Estimates, from a fitted model

Columns: ML-estimated Poisson's ratio; ML-estimated formation enthalpy [eV/atom]; ML-estimated thermal conductivity [W/(m K)]; ML-estimated atomic volume [Å³]; ML-estimated bulk modulus [GPa]
La2DySbO7: 0.27, -3.28, 1.54, 14.3, 152
Al0.792In0.008Co6.32W0.88: 0.29, -0.09, 20.1, 11.6, 208
Sr3GeS5: 0.27, -1.79, 1.18, 25, 43.2
TiCoSn0.07Sb0.93 (F-43m, No. 216): 0.28, -0.64, 16.5, 17.0, 138
V21Co3Te3S4: 0.28, -0.47, 5.0, 14.2, 156